Neural-network predictions for possibly hypothetical materials (not simulated directly).

When rhombohedral Rh5MnSr2B2 [R-3m] is calculated with ML-DFT-r2SCAN, the optical dielectric constant (real part, 633 nm) is -1.5. When tetragonal ZnTl3Br5 [I4/mcm] is calculated with ML-r²SCAN+rVV10 shifted to the HSE06 gap, the real part of the complex refractive index at 589 nm is 2.27. We ran ML-r²SCAN+U on triclinic YCo8O16As3F4 [P1] and found that its energy advantage of parallel spin alignment over the best alternative arrangement is -13 meV per magnetic atom. We ran ML-r²SCAN+rVV10 on monoclinic NaH14C10N9O2 [P2_1/c] (T = 300 K) and found that its heat-capacity-weighted anharmonic linewidth-to-frequency ratio in percent is 5.84.